Within an ML model of a dielectric-dependent hybrid with spin–orbit coupling, the interface of NaSb0.25Ta0.75O3 with LaScO3, pseudomorphic on LaAl0.25In0.75O3(001) (remark: this method failed a lab check) is found to have a CBM of LaScO3 relative to NaTa0.75Sb0.25O3 of 2.2 eV. Within ML-HSE06, lead replacing zinc in Zn3Se2S (Cc, no. 9) (remark: further charges may be stable) is found to have a transition level ε(1+/0) measured from the VBM of 1.3 eV. Within ML-r2SCAN, glassy tellurium germanium titanium silicon oxide (Ge/(Te+Ge+Ti+Si) = 0.26, Ti/(Te+Ge+Ti+Si) = 0.24, Si/(Te+Ge+Ti+Si) = 0.14) (remark: a learned potential made the glass) is found to have a dielectric constant κ (static) of 13. The (100) surface of Sb(TeO3)Cl (Pnma) was studied in ML-r2SCAN+D4, where its valence band maximum below the vacuum level equals 6.8 eV. Within ML-r2SCAN+rVV10 with HSE06 band edges, cubic ScB12(111) on cubic CaS(100) (remark: this method failed a lab check) is found to have a Schottky barrier height for electrons of 1.0 eV. Within ML-r2SCAN+rVV10, glassy Ge–As–Te–Se (11 at.% Ge, 18 at.% As, 48 at.% Te and 23 at.% Se) (remark: a learned potential made the glass) is found to have a dens. of 5.1 g/cc. AgNiCl2F3 (C2/c, no. 15) was studied in ML-HSE06, where its ε∞ equals 5.9. Within ML-PBEsol, Y4Pt3Sb16 (P4/mmm, no. 123) is found to have an E_form of -0.5 eV/atom. Within ML-r2SCAN, NaCu3In2 (C2/c, no. 15) is found to have an estimated band-gap energy of 0.0 eV. the interface of InP with AlSb0.625As0.375, pseudomorphic on GaP(001) was studied in ML-HSE06 with spin–orbit coupling (remark: this method failed a lab check), where its VBM of InP relative to AlAs0.375Sb0.625 equals -0.7 eV. the (100) Mg3Rh2Cu2CdNi4 surface (Pm, no. 6) was studied in ML-RPBE, where its RPBE Ead(CO) equals -1.7 eV. glassy Ge–Si–Se (7 at.% Ge, 85 at.% Si and 8 at.% Se) was studied in ML-r2SCAN with HSE06's shift (remark: a learned potential made the glass; this method failed a lab check), where its estimated Tauc gap equals 1.3 eV.